{"compound": "ZrGe₂(010) [Cmcm] grown on NaMgF₃(101) [Pnma]", "method": "ML-r2SCAN+rVV10", "remark": "this method failed a lab check", "work of separation [J/m²]": 0.89}
{"compound": "Fe4CoGe", "space_group": "P3m1", "method": "ML-r2SCAN meta-GGA", "bulk modulus [GPa]": 172}
{"compound": "Bi12TiO20", "space_group": "I23", "system": "(211) surface", "method": "ML-r2SCAN meta-GGA", "surface energy [J/m²]": 0.56}
{"compound": "Y3CoAg6", "space_group": "P21/m", "method": "ML-r2SCAN meta-GGA", "plasma frequency [eV]": 2.51}
{"compound": "monolayer α-In2Se3 (octahedral In down) on Ir(111)", "method": "ML-r2SCAN+rVV10 with HSE06 band edges", "remark": "this method failed a lab check", "electron barrier [eV]": -0.28}
{"compound": "NbTe₂ bilayer", "method": "ML-r2SCAN+rVV10", "remark": "this method failed a lab check", "work of separation [J/m²]": 0.452}
{"compound": "SrY₃Si₄", "space_group": "P2₁/m", "method": "ML-r2SCAN+rVV10", "bulk modulus [GPa]": 79}
{"compound": "1L-PtTe₂ supported on Mo(110)", "method": "ML-r2SCAN+rVV10 with HSE06 band edges", "remark": "this method failed a lab check", "electron barrier [eV]": 1.01}
{"compound": "a-Ge₀.₃₆As₀.₃₂Se₀.₃₂", "method": "ML-r2SCAN+rVV10", "remark": "a learned potential made the glass", "density [g/cm³]": 4.78}
{"compound": "Ca₃Y₆FeIr₃₀", "space_group": "P3̄m1", "method": "ML-r2SCAN meta-GGA", "estimated band gap [eV]": 0.00}
{"compound": "Sr₃MgTa₂Te₉", "space_group": "P4/mcc", "system": "Mg on the Sr site", "method": "ML-r2SCAN with HSE06 band edges", "remark": "further charges may be stable", "transition level above valence band (+1/0) [eV]": 0.01}
{"compound": "Ag₃AsS₄", "space_group": "Pmn2₁", "system": "Er at the As position", "method": "ML-r2SCAN with HSE06 band edges", "remark": "further charges may be stable; 4f levels left out", "transition level above valence band (+1/0) [eV]": 0.38}